* AsCsMgO4 (P-1, #2): ML-r²SCAN shifted to the HSE06 gap direct optical absorption coefficient α at λ = 589 nm 0.0 per μm
* AgO2Y (P2/m, #10): ML-r²SCAN shifted to the HSE06 gap Abbe number Vd 20.3
* Au2Ba3Ga2Hf2Sr2 (Immm, #71): ML-r2SCAN localized surface plasmon resonance quality factor −ε1/ε2 at 633 nm 0.14
* GaHfPtRh (I-4m2, #119): ML-r2SCAN second-order elastic constant C13 166 GPa
* Ge2O7ScTb (C2/m, #12): ML-r2SCAN electron Fröhlich parameter αe 2.15
* Ge2Pd9 (Pnma, #62): ML-r2SCAN elastic modulus 107 GPa
* Ag8Al3 (C2/m, #12): ML-r2SCAN interband ε2 at 1.5 eV 8.3
* Sc4Co2RhCu (R-3m): ML-r2SCAN magnon bandwidth 296 meV